## V$_{2}$AlC(0001)/rhombohedral InSe(0001) junction
ML-r2SCAN+rVV10 results
remark: this method failed a lab check
work of separation: 2.08 J/m²

## Li$_{2}$Si$_{2}$O$_{5}$ (lithium disilicate) (space group Imm2, #44)
ML-DFT (r2SCAN) results
bulk modulus: 72 GPa

## non-crystalline TiGeSi (atomic ratio Ti:Ge:Si = 24:60:16)
ML-r2SCAN+rVV10 results
remark: a learned potential made the glass
Young's modulus: 101 GPa

## non-crystalline Ti$_{16.3}$Hf$_{14.7}$Si$_{2.3}$O$_{66.7}$
ML-r2SCAN+rVV10 results
remark: a learned potential made the glass
formation energy: -3.46 eV/atom

## CrSeS (space group C2/m)
ML-r2SCAN+rVV10 results
bulk modulus: 47.2 GPa

## Ag (silver), isolated Ge impurity
ML-DFT (r2SCAN) results
heat of solution from its element: 0.46 eV

## Sc$_{3}$In/diamond(001)
ML-r2SCAN with HSE06 band edges results
remark: this method failed a lab check
electron barrier: 3.93 eV

## I4/mcm CoSn2(110) on Cmc21 ZrGeTe4(010)
ML-r2SCAN+rVV10 with HSE06 band edges results
remark: this method failed a lab check
electron barrier: 0.44 eV

## AgTcO$_{4}$(001)/HfO$_{2}$(010) (Pbca) junction
ML-r2SCAN+rVV10 results
remark: this method failed a lab check
work of separation: 1.68 J/m²

## Li$_{3}$PO$_{4}$(010) (lithiophosphate structure) covered by Au(001)
ML-r2SCAN+rVV10 with HSE06 band edges results
electron barrier: 4.95 eV

## a-FeCoB (atomic ratio Fe:Co:B = 67:24:9)
ML-DFT (r2SCAN) results
remark: a learned potential made the glass
density: 7.79 g/cm³

## Sr2AlTlO5 (space group Pc)
ML-DFT (r2SCAN) results
predicted band gap: 1.65 eV

## LiCo$_{2}$Si (space group Fm$\bar{3}$m, #225), (100) surface plane
an ML model of the study of adsorption in HSE06 (starting from r2SCAN's structures) results
adsorption energy of OH by HSE06: -1.33 eV

## CdTh$_{2}$S$_{5}$ (space group C2/c, #15)
ML-DFT (r2SCAN) results
remark: without LO-TO splitting
highest zone-center phonon: 338 cm⁻¹

## Ta$_{2}$Mn$_{3}$Ni$_{20}$P$_{10}$Au$_{2}$ (space group R$\bar{3}$m, #166)
ML-DFT (r2SCAN) results
predicted band gap: 0.00 eV

## amorphous P11Ge15Co74
ML-DFT (r2SCAN) results
remark: a learned potential made the glass
static dielectric constant: 15.1